Surrogate-model predictions

rhodium(100) [Fm-3m]/zinc oxide (11-20) [P6_3mc] stack | ML-predicted r²SCAN+rVV10 (remark: this method failed a lab check: work of separation) | interfacial work of separation 2 J/m²
AuSn(10-10) [P6_3/mmc]/CuAu(110) [P4/mmm] stack | ML-predicted r²SCAN+rVV10 | interfacial work of separation 1.77 J/m²
PdHg(111) [P4/mmm]/KDyS2(0001) [R-3m] stack | ML-predicted r²SCAN+rVV10 (remark: this method failed a lab check: work of separation) | interfacial work of separation 0.45 J/m²
PtIn2(111) [Fm-3m]/RbDyO2(0001) [R-3m] stack | ML-predicted r²SCAN+rVV10 (remark: this method failed a lab check: work of separation) | interfacial work of separation 0.37 J/m²
lanthanum(111) bonded to Ta-terminated tantalum nitride (10−12) (tungsten carbide type) | ML-predicted r²SCAN+rVV10 (remark: this method has passed no lab check, and failed one on pairs that react) | interfacial work of separation 2.69 J/m²
gadolinium tantalate (010) [P2/c]/gallium oxide (100) [C2/m] stack | ML-predicted r²SCAN+rVV10 | interfacial work of separation 0.59 J/m²
Co2MnGa(100) [Fm-3m]/cesium(110) [Im-3m] stack | ML-predicted r²SCAN+rVV10 | interfacial work of separation 1.01 J/m²
Nb3Au(100) [Pm-3n]/lanthanum copper oxysulfide (102) [P4/nmm] stack | ML-predicted r²SCAN+rVV10 (remark: this method failed a lab check: work of separation) | interfacial work of separation 2.11 J/m²
Fd-3m Si(100) on Fm-3m SnTe(110) | ML-predicted r²SCAN+rVV10 | interfacial work of separation 1.14 J/m²
barium hexafluorosilicate (10-10) [R-3m]/Ag2BaSnS4(001) [I222] stack | ML-predicted r²SCAN+rVV10 | interfacial work of separation 0.49 J/m²
osmium diphosphide (101) [Pnnm]/lanthanum fluoride selenide (10-10) [P6_3/mmc] stack | ML-predicted r²SCAN+rVV10 | interfacial work of separation 0.64 J/m²
vanadium aluminum carbide (0001) [P6_3/mmc]/ceria(111) [Fm-3m] stack | ML-predicted r²SCAN+rVV10 (remark: this method failed a lab check: work of separation) | interfacial work of separation 3.36 J/m²
calcium(001) bonded to rhombohedral perovskite-structured lanthanum aluminate (11−20) | ML-predicted r²SCAN+rVV10 (remark: this method failed a lab check: a work of adhesion's change between two substrates) | interfacial work of separation 1.11 J/m²